About these data: all values are estimated by a machine-learned model of the named method and are neither calculated nor measured. Some random noise has been added.

Entry for interstitial Fe added to the vacancy-dopant cluster Se3V in diamond-cubic Ge (remark: all defects neutral): ML-DFT-HSE06 interstitial trapping energy = about 1.98 eV.
In the ML-DFT-HSE06 description of the Cu–Ba complex (Cu_Si–Ba_Si) in diamond cubic silicon (No. 227), the binding energy for neutral defects (energy released on pairing) is 2.31 eV.
System: one Ta atom in an interstitial position bound to a vacancy whose nearest neighbours include one P in diamond cubic Si (No. 227); functional: ML-DFT-HSE06; sequential binding energy (energy with which the preformed neutral cluster holds one further neutral interstitial): 3.04 eV.
For a S_i-Ag_i pair in diamond-cubic Ge, the binding energy for neutral defects (positive if bound) at the ML-DFT-HSE06 level of theory is about 0.7 eV.
The table lists the ML-DFT-HSE06 binding energy (positive if they attract) (between neutral defects) for the Pt_Ge–Zr_Si complex in zinc-blende Si0.5Ge0.5 (an ordered alloy) as 1.17 eV.
Within ML-DFT-HSE06, the pairing energy for neutral pair from neutral constituents (energy released on pairing) for a hafnium interstitial defect complexed with substitutional zirconium in diamond cubic elemental silicon comes to 1.3 eV.
The ML-DFT-HSE06 data give the binding energy (positive if they attract) (between neutral defects) for the Mn-Nb pair (MnSi–NbGe) in zinc-blende SiGe (ordered arrangement of the alloy atoms) as about 2.8 eV.
ML-DFT-HSE06 pair binding energy (neutral pair from neutral constituents, positive means attraction) for a vacancy of Ge next to F on Si's site in zinc-blende SiGe (F-43m, an ordered alloy): 1.3 eV.
Q: What is the ML-DFT-HSE06 incremental interstitial binding energy for a monovacancy with three Sb substituted in its first shell in silicon-I with the H interstitial attached (remark: all defects neutral)? A: about 2.58 eV.
The entry for a vacant site bordered by two P in substitutional positions in diamond cubic Si (Fd-3m) after capturing the vanadium interstitial records the ML-DFT-HSE06 interstitial trapping energy (energy before capture minus energy after, neutral charge states throughout) as 3.1 eV.
The short answer is that the ML-DFT-HSE06 trapping energy (energy released when the neutral cluster binds one more neutral interstitial) for a single B interstitial attached to a vacancy with four Sn on neighbouring lattice sites in Ge is 4.1 eV.
Checked the ML-DFT-HSE06 pair binding energy (neutral pair from neutral constituents, energy released on pairing) for a complex of Ba substituting for Ge and Zr substituting for Si in zinc-blende SiGe (F$\bar{4}$3m, alloy in an ordered configuration) and got 2.5 eV.
